Estimates, from a fitted model

For each compound: ML-estimated band-gap energy [electron-volts]; ML-estimated high-frequency dielectric constant; ML-estimated bulk modulus [GPa]; ML-estimated thermal conductivity [W m⁻¹ K⁻¹]; ML-estimated enthalpy of formation ΔH_f [eV per atom]
Rb₄Na₉(SbS₃)₄: 2.65 4.04 19.8 0.78 -1.07
LaSe₃ (lanthanum selenide): 1.16 7.9 47.1 6.0 -1.48
potassium lanthanum tetraphosphate: 7.82 2.61 57 2.38 -2.80
Nb2Ni3O8: 2.75 4.88 172 3.34 -2.13
Ag2ZnSn0.6Si0.4Se4: 1.61 7.1 49.8 0.432 -0.43
K₂Zn₅Sb₄ (potassium zinc antimonide): 0.39 11.6 32.6 1.84 -0.32
BaIn₂Te₄ (barium indium telluride): 1.52 7.3 21.6 0.75 -0.89
Sn₀.₅₅Co₀.₄₅O₂ (tin cobalt oxide): 1.73 5.9 197 16.8 -1.52